Machine-learning estimates, not calculations

* zircon-type ZrSiO4, complex of In on the Si site and F on the O site: ML-HSE06 (remark: shallow levels aren't counted) ε(0/2-) − E_v 5.64 eV
* hexagonal La2O3 (space group P-3m1), Be on La's site next to Zn on La's site: estimated HSE06 E_b (Be_La′ + Zn_La′ ⇌ (Be_La-Zn_La)′′, energy released on pairing) 0.26 eV
* c-In2O3, complex of Si on the O site and Mg on the In site: estimated HSE06 E_b (Mg_In′ + Si_O^•••••• ⇌ (Mg_In-Si_O)^•••••, energy released on pairing) 3.72 eV
* ZnTe, complex of interstitial H and Cl on the Te site: ML-estimated HSE06 (remark: shallow levels aren't counted) ε(0/2-) − E_v 2.18 eV
* Mo, vacancy-mediated In diffusion on the Mo sublattice: ML-r²SCAN migration barrier 1.72 eV
* AlN, complex of Ni on the Al site and As on the N site: estimated HSE06 (remark: shallow levels aren't counted) ε(+/0) − E_v 1.81 eV
* Si, complex of Zn at a substitutional site and Pd at a substitutional site: ML-predicted HSE06 E_b (neutral pair from neutral constituents, energy released on pairing) 1.97 eV
* Ge, complex of interstitial Cl and O at a substitutional site: surrogate HSE06 E_b (O_Ge′ + Cl_i^× ⇌ (O_Ge-Cl_i)′, energy released on pairing) 2.23 eV
* wurtzite GaN (space group P63mc), Sc on Ga's site next to interstitial C: ML-HSE06 (remark: shallow levels aren't counted) ε(0/-) − E_v 2.79 eV
* β-Ga2O3 (space group C2/m), B on Ga's site next to Zn on Ga's site: ML-predicted HSE06 E_b (neutral pair from neutral constituents, energy released on pairing) 0.44 eV
* WS2 (space group P63/mmc), Sn migration by the interstitial mechanism, bulk 2H, charge 0: ML-estimated r²SCAN migration barrier 1.08 eV
* C (space group Fd-3m), complex of interstitial O and Sn at a substitutional site: surrogate HSE06 (remark: shallow levels aren't counted) ε(0/2-) − E_v 3.8 eV
* InGaZnO4 (space group P2/m), Lu on Zn's site next to Na on In's site, an ordered alloy: ML-predicted HSE06 (remark: shallow levels aren't counted) ε(+/0) − E_v 0.35 eV
* HfZrO4 (space group Pc), complex of Mg on the Hf site and Ca on the Hf site, modeled as an ordered alloy: estimated HSE06 (remark: shallow levels aren't counted) E_c − ε(0/-) 4.32 eV
* GaAs, interstitial Fe diffusion, q=+2: ML-r²SCAN migration barrier 0.54 eV
* α-quartz SiO2 (space group P3_221), interstitial Nb diffusion, q=+2: ML-predicted HSE06 migration barrier 0.66 eV
* beta-Si3N4 (space group P63/m), B on Si's site next to P on N's site: estimated HSE06 E_b (B_Si^× + P_N^•• + h⁺ ⇌ (B_Si-P_N)^•••, energy released on pairing) 2.99 eV
* monoclinic ZrO2, complex of Re on the Zr site and C on the O site: estimated HSE06 E_b (C_O^•••••• + Re_Zr^•• ⇌ (C_O-Re_Zr)^••••••••, energy released on pairing) -2 eV
* α-Al2O3, complex of Sn on the Al site and Cl on the O site: estimated HSE06 E_b (Cl_O^• + Sn_Al^• ⇌ (Cl_O-Sn_Al)^••, energy released on pairing) -0.41 eV
* GaP, complex of interstitial P and Hf on the Ga site: surrogate HSE06 (remark: shallow levels aren't counted) ε(2+/+) − E_v 0.45 eV
* HfO2 (space group Pca2_1), complex of Mg on the Hf site and As on the O site: ML-HSE06 E_b (As_O^× + Mg_Hf′′ ⇌ (As_O-Mg_Hf)′′, energy released on pairing) 0.46 eV
* fluorite-type CaF2 (space group Fm-3m), interstitial Au diffusion, q=+1: surrogate HSE06 migration barrier 1.26 eV
* hafnon (HfSiO4), complex of F on the O site and C on the O site: surrogate HSE06 (remark: shallow levels aren't counted) E_c − ε(-/3-) 0.83 eV
* cubic Y2O3, complex of a vacancy on the O sublattice and Zn on the Y site: estimated HSE06 (remark: shallow levels aren't counted) ε(+/0) − E_v 3.68 eV